ML estimates (not simulated directly)

ML-r2SCAN predicts that Ni and Ge on each other's sites in LaNi2Ge2 (I4/mmm) (charge: 0) has a formation energy of a close antisite pair of 1.64 eV.
ML-r2SCAN gives the (Lu_Ti + Ti_Lu) defect complex in Ag2Lu2TiSe6 (silver lutetium titanium selenide) (P-31m) (charge: 0) a formation energy of a close antisite pair of 0.56 eV.
ML-r2SCAN gives the (O_Ni + Ni_O) defect complex in MgNi2O3 (magnesium nickel oxide) (P6/mmm) (charge: 0) a formation energy of a close antisite pair of 9.30 eV.
ML-r2SCAN predicts that the (Mg_Ti + Ti_Mg) defect complex in Mg2TiBi5B2 (magnesium titanium bismuth boride) (P4/mbm) (charge: 0) has a formation energy of a close antisite pair of 0.54 eV.
ML-r2SCAN predicts that the (As_Ag + Ag_As) defect complex in Ag7As7IrRuO24 (P1) (charge: 0) has a formation energy of a close antisite pair of 2.52 eV.
ML-r²SCAN+U predicts that the (Ca_Cd + Cd_Ca) defect complex in Ca2CdO3 (calcium cadmium oxide) (C2/c) (charge: 0) has a formation energy of a close antisite pair of 0.04 eV.
ML-r2SCAN predicts that the (Ru_Cd + Cd_Ru) defect complex in La9Cd12Ru8W4 intermetallic (Immm) (charge: 0) has a formation energy of a close antisite pair of 0.53 eV.
ML-r²SCAN+rVV10 gives the (Sb_Te + Te_Sb) defect complex in BiSb3Te6 (Cm) (charge: 0) a formation energy of a close antisite pair of 0.49 eV.
ML-r2SCAN predicts that C and Fe on each other's sites in ZrCr2Fe2BC3 (Cmcm) (charge: 0) has a formation energy of a close antisite pair of 4.33 eV.
ML-r²SCAN+rVV10 predicts that Tl and La on each other's sites in La2TlAs3 (I-4m2) (charge: 0) has a formation energy of a close antisite pair of 1.94 eV.
ML-r²SCAN+rVV10 predicts that the (Cs_Sb + Sb_Cs) defect complex in CsDySb2Se5 (Pnma) (charge: 0) has a formation energy of a close antisite pair of 1.45 eV.
ML-r2SCAN predicts that Tl and Y on each other's sites in YTl2 (Cmcm) (charge: 0) has a formation energy of a close antisite pair of 1.76 eV.
ML-r2SCAN gives the (Sr_Pa + Pa_Sr) defect complex in SrPa2O6 (strontium protactinium oxide) (P-3m1) (charge: 0) a formation energy of a close antisite pair of 2.66 eV.
ML-r2SCAN gives Au and Cu on each other's sites in Cu3Au (Pm-3m) (charge: 0) a formation energy of a close antisite pair of 0.28 eV.
ML-r2SCAN gives the (Sr_Sc + Sc_Sr) defect complex in SrSc4O7 (strontium scandium oxide) (P6_3/m) (charge: 0) a formation energy of a close antisite pair of 2.42 eV.
ML-r2SCAN predicts that the (W_Ta + Ta_W) defect complex in TaW7 intermetallic (P-6m2) (charge: 0) has a formation energy of a close antisite pair of 0.03 eV.